According to ML-DFT-HSE06, monoclinic La17H17ClIBi3O (space group Cc) has a predicted energy gap of 0.00 eV.

At the ML-DFT-HSE06 level, tetragonal AlBi2O5 (space group P4/mmm) shows a predicted energy gap of 0.00 eV.

At the ML-DFT-HSE06 level, triclinic RhGa24In7O48 (space group P1) shows a predicted energy gap of 2.42 eV.

At the ML-DD-r2SCANH with spin-orbit coupling level, cubic MoSc6O12 (space group Im-3m) shows a predicted energy gap of 3.90 eV.